Note: every value here is a machine-learned estimate of the named method's result; none was calculated or measured. Some random noise has been added.

In ML-estimated DFT-HSE06, the binding energy (positive if they attract) (between neutral defects) associated with a F–B defect pair (F_O–B_i) in α-stannous oxide (P4/nmm) is -0.4 eV.
Within ML-estimated DFT-HSE06, the binding energy (positive if they attract) (between neutral defects) for Al on Si's site next to interstitial Sc in zinc-blende SiGe (F-43m, an ordered alloy) comes to about 1.54 eV.
With ML-estimated DFT-r2SCAN, the relaxed work of adhesion for a film of Bi (0001) on ThO₂ (111) with H impurities at 1.3e15 cm⁻² at the interface (remark: not checked against measurements) is 0.1 J/m2.
The ML-estimated DFT-r2SCAN prediction for the best-site segregation energy of one Zn atom in an interstitial position at an interface site in the Al/SiGe (110) stack (remark: an idealized interface) is about -1.8 eV.
Property: binding energy (energy released on pairing) for neutral pair from neutral constituents; system: an interstitial boron atom next to indium at a substitutional site (B(i)–In(Si)) in diamond cubic Si; ML-estimated DFT-HSE06 value: about 2.4 eV.
When Cu (111)/Ta₂C (01-12) with N at a dose of 2.9e14 cm^-2 between film and substrate (remark: not checked against measurements) is treated with ML-estimated DFT-r2SCAN, the relaxed separation energy per unit area is 2.4 J/m2.
Within ML-estimated DFT-HSE06, the attachment energy (one extra neutral interstitial joining a neutral cluster, positive if bound) for the defect in diamond-cubic Ge made by adding interstitial Fe to a complex of one vacancy and two Be on adjoining lattice sites comes to about 2.83 eV.
